Calculated results with some random noise added

formula, symmetry, case, theory, remark, result
C, Fd-3m, B on C's site next to a vacancy of C, approximate HSE06 hybrid DFT, -, binding energy (positive if they attract) (B_C(-1) + v_C(+2) → B_C–v_C(+1)) 2.9 eV
cubic boron nitride, -, substitutional Be impurity at the B site complexed with a substitutional C impurity at the B site (Be_B–C_B), approximate HSE06 hybrid DFT, -, binding energy (positive if they attract) (between neutral defects) 6.51 eV
zinc telluride, -, "diffusion of Zn-site Cu via Zn vacancies, triply negative", approximate HSE06 hybrid DFT, "The guest and the vacancy have formal charges of one sign, so they may repel, and be kept together only by the definition", migration barrier (in all three dimensions) 0.82 eV
alpha-quartz silica, "P3_221, #154", substitutional Mg impurity at the Si site complexed with interstitial Cu (Mg_Si–Cu_i), approximate HSE06 hybrid DFT, Mg_Si–Cu_i can rearrange into a lower defect; the host may rearrange around Mg_Si(+1); a lower state of Mg_Si(+1) may be missing, binding energy (positive if they attract) (Fermi level at the valence band's top) 1.07 eV
m-zirconium dioxide, -, substitutional Nb impurity at the Zr site complexed with interstitial F (Nb_Zr–F_i), approximate HSE06 hybrid DFT, Nb_Zr–F_i can rearrange into a lower defect; F_i can rearrange into a lower defect, binding energy (positive if they attract) (Nb_Zr(-1) + F_i(-1) → Nb_Zr–F_i(-2)) 0.13 eV
bixbyite indium(III) oxide, "Ia-3, #206", substitutional C impurity at the O site complexed with an O monovacancy (C_O–V_O), approximate HSE06 hybrid DFT, C_O–v_O(+8) may not be converged; the host may rearrange around C_O–v_O(+8); C_O(+6) may not be converged, binding energy (positive if they attract) (Fermi level at the host's own trapped hole's level) -2.81 eV
zinc-blende ZnS, -, sulfur divacancy (V_S–V_S), approximate HSE06 hybrid DFT, -, transition level above valence band (+2/0) 1.91 eV
gallium nitride, -, gallium–nitrogen divacancy (V_Ga–V_N), approximate HSE06 hybrid DFT, -, binding energy (positive if they attract) (v_Ga(+1) + v_N(+2) → v_Ga–v_N(+3)) 2.06 eV
cubic calcium fluoride, "Fm-3m, #225", substitutional Na impurity at the Ca site complexed with interstitial H (Na_Ca–H_i), approximate HSE06 hybrid DFT, -, binding energy (positive if they attract) (Na_Ca(-1) + H_i(-1) → Na_Ca–H_i(-2)) -0.24 eV
ZrSiO4, I41/amd, P on Si's site next to a vacancy of O, approximate HSE06 hybrid DFT, -, binding energy (positive if they attract) (P_Si(+1) + v_O(0) → P_Si–v_O(+1)) 1.21 eV
aluminum nitride, -, aluminum–nitrogen divacancy (V_Al–V_N), approximate HSE06 hybrid DFT, -, transition level above valence band (+1/0) 1.96 eV
germanium, -, substitutional Bi complexed with substitutional C (Bi_Ge–C_Ge), approximate HSE06 hybrid DFT, -, binding energy (positive if they attract) (Bi_Ge(+1) + C_Ge(0) + e⁻ → Bi_Ge–C_Ge(0)) 0.29 eV
gallium phosphide, -, Ga monovacancy complexed with interstitial H (V_Ga–H_i), approximate HSE06 hybrid DFT, -, transition level above valence band (-1/-2) 0.78 eV
monoclinic ordered Hf0.5Zr0.5O2, "Pc, #7", "substitutional C impurity at the O site complexed with a substitutional Y impurity at the Hf site (C_O–Y_Hf), alloy in an ordered configuration", approximate HSE06 hybrid DFT, -, binding energy (positive if they attract) (C_O(-2) + Y_Hf(-1) → C_O–Y_Hf(-3)) -0.91 eV
monoclinic HfO2, P21/c, C on O's site next to a vacancy of O, approximate HSE06 hybrid DFT, C_O–v_O(+8) may not be converged; C_O–v_O(+6) may not be converged, transition level above valence band (+8/+6) 1.45 eV
monoclinic IGZO, "P2/m, #10", "substitutional Al impurity at the Zn site complexed with a substitutional Sn impurity at the In site (Al_Zn–Sn_In), alloy in an ordered configuration", approximate HSE06 hybrid DFT, -, binding energy (positive if they attract) (Fermi level at the conduction band's bottom) -0.43 eV